Surrogate-model predictions

{"formula": "2H-AlN", "case": "(B_Al–W_Al) defect complex", "xc": "surrogate DFT-HSE06", "remark": "shallow levels aren't counted", "transition level above valence band (+1/0) [eV]": 3.91}
{"formula": "HfZrO4", "sg": "Pc", "case": "Y on Zr's site next to a vacancy of Zr, an ordered alloy", "xc": "ML-DFT-HSE06", "binding energy (positive if they attract) (Fermi level at mid-gap) [eV]": -0.43}